Estimates from a network trained on simulations (not calculations).

ML-r2SCAN meta-GGA predicts that Zn5Ag4 in P63/mcm has a predicted band gap of 0.0 eV.